{"compound": "nickel titanium oxide (NiTiO₃)", "space_group": "R3c, rhombohedral", "method": "ML-r2SCAN+U", "remark": "without LO-TO splitting", "top optical phonon [cm⁻¹]": 763}
{"compound": "MnGeTe2", "space_group": "Pm", "system": "at 300 K", "method": "ML-r2SCAN+rVV10", "isotopically pure lattice thermal conductivity [W/(m K)]": 2.51}
{"compound": "AlPtMgLi", "space_group": "P6₃/mcm, hexagonal", "method": "ML-r2SCAN meta-GGA", "shear modulus [GPa]": 42.8}
{"compound": "a-SiO₂/a-HfO₂ interface with AlO_x interlayer (Al dose 3.6×10¹⁴ cm⁻²)", "method": "ML-r2SCAN meta-GGA", "remark": "a learned potential made the glass; this method failed a lab check; the HfO2 is largely crystalline", "threshold shift [V]": 0.200}
{"compound": "non-crystalline Si₇₁O₁₉N₁₀ (2.847 g/cm3)", "method": "ML-r2SCAN meta-GGA", "remark": "a learned potential made the glass", "static dielectric constant": 15.7}
{"compound": "TlGe₃SbTe₅", "space_group": "Cm, monoclinic", "method": "ML-r2SCAN meta-GGA", "electronic permittivity by r2SCAN": 30.4}
{"compound": "non-crystalline Si₅₈Ti₄₂ (2.686 g/cm3)", "method": "ML-r2SCAN meta-GGA", "remark": "a learned potential made the glass", "static dielectric constant": 18.7}
{"compound": "MoNdO₄Br", "space_group": "P-1, triclinic", "method": "ML-r2SCAN meta-GGA", "static permittivity": 10.0}
{"compound": "BaI₂(100) with a MgSiN₂(010) overlayer, lattice match 2", "method": "ML-r2SCAN+rVV10", "remark": "this method failed a lab check", "work of separation [J/m²]": 0.41}
{"compound": "In2SnO5", "space_group": "Cmcm", "system": "interstitial Be, in the growth that favours it most", "method": "ML-r2SCAN with HSE06 band edges", "remark": "further charges may be stable", "formation energy with Fermi level in mid gap [eV]": -1.57}
{"compound": "MnAl6Zn4Cu5Ag2", "space_group": "P4mm", "method": "ML-r2SCAN meta-GGA", "plasma frequency [eV]": 5.62}
{"compound": "Cs4At15Cl5", "space_group": "C2/m", "system": "(100) surface", "method": "ML-r2SCAN+rVV10", "ionization potential [eV]": 5.74}
{"compound": "Sb₂As₃P₅O₂₅", "space_group": "Pna2₁, orthorhombic", "method": "ML-r2SCAN meta-GGA", "remark": "without LO-TO splitting", "top optical phonon [cm⁻¹]": 1267}
{"compound": "Y3Cd on amorphous SiO2", "method": "ML-r2SCAN meta-GGA", "remark": "a learned potential made the glass; this method failed a lab check", "effective work function [eV]": 3.28}
{"compound": "Rh₂Bi₃FeY₃La₆", "space_group": "Cmcm, orthorhombic", "method": "ML-r2SCAN meta-GGA", "shear modulus [GPa]": 25.9}
{"compound": "ordered Si₀.₂₅Ge₀.₇₅S₂", "space_group": "Fm-3m, cubic", "system": "As atom occupying a S lattice site (As_{S}), in the growth limit that most favours this defect", "method": "ML-r2SCAN with HSE06 band edges", "remark": "further charges may be stable", "formation energy with Fermi level in mid gap [eV]": 1.36}
{"compound": "Zn₀.₃₇₅Cd₀.₆₂₅S₀.₀₆₂₅Se₀.₉₃₇₅–In₀.₁₈₇₅Al₀.₈₁₂₅As₀.₅Sb₀.₅ heterointerface, pseudomorphic on GaSb(001)", "method": "ML-HSE06 with spin–orbit coupling", "remark": "this method failed a lab check", "hole barrier from the first layer into the second [eV]": -0.88}
{"compound": "Ta(100) with a rhombohedral BaTiO₃(11-20) overlayer", "method": "ML-r2SCAN+rVV10", "remark": "this method failed a lab check", "work of separation [J/m²]": 2.29}
{"compound": "BiGeTe₂I", "space_group": "R3m, rhombohedral", "method": "ML-vdW-DF3-opt2", "energy of formation [eV per atom]": -0.20}
{"compound": "Zr₃Sc₂Y₃N₈", "space_group": "R-3m, rhombohedral", "system": "(01-12)-oriented surface", "method": "an ML model of the study of adsorption in HSE06+D4 (starting from r2SCAN's structures)", "adsorption energy of O by HSE06+D4 [eV]": -0.46}
{"compound": "NbFeYCaO₆", "space_group": "P2₁, monoclinic", "system": "(100)-oriented surface", "method": "ML-r2SCAN meta-GGA", "ionization potential [eV]": 3.36}
{"compound": "AgSe₂", "space_group": "Cmcm, orthorhombic", "method": "ML-r2SCAN meta-GGA", "resistivity at 300 K [μΩ cm]": 40.4}
{"compound": "Cs2Te3", "space_group": "Cmc21", "system": "Br on Te's site", "method": "ML-HSE06 hybrid DFT", "remark": "further charges may be stable", "transition level above valence band (+1/0) [eV]": 0.66}
{"compound": "bilayer of TlBr", "method": "ML-r2SCAN+rVV10", "remark": "this method failed a lab check", "work of separation [J/m²]": 0.287}
{"compound": "V₂AlC(0001) with a ScS(100) overlayer", "method": "ML-r2SCAN+rVV10", "remark": "this method failed a lab check", "work of separation [J/m²]": 2.51}
{"compound": "SrC₂O₅", "space_group": "Pc, monoclinic", "method": "ML-GW (G0W0 from r2SCAN)", "predicted band gap [eV]": 8.95}
{"compound": "non-crystalline As₄₅Te₃₁Se₁₀Ge₈Ga₆", "method": "ML-r2SCAN+D3", "remark": "a learned potential made the glass", "formation energy [eV/atom]": 0.02}
{"compound": "W₅Li₂S₁₂", "space_group": "Cmce, orthorhombic", "system": "at T = 300 K", "method": "ML-r2SCAN+rVV10", "isotopically pure lattice thermal conductivity [W/(m K)]": 15.1}
{"compound": "AgNbO3/NaTa0.25Sb0.75O3 on NdScO3(001)", "method": "an ML model of a dielectric-dependent hybrid with spin–orbit coupling", "remark": "this method failed a lab check", "hole barrier from the first layer into the second [eV]": 1.21}
{"compound": "CdK₄F₆", "space_group": "R-3c, rhombohedral", "method": "ML-r2SCAN meta-GGA", "predicted band gap [eV]": 5.58}
{"compound": "amorphous Si75Ta18Ti7 oxynitride with 23% N", "method": "ML-r2SCAN meta-GGA", "remark": "a learned potential made the glass", "formation energy [eV/atom]": -2.41}
{"compound": "Ti6CuGa", "space_group": "P-6m2", "method": "ML-r2SCAN meta-GGA", "plasma frequency [eV]": 1.90}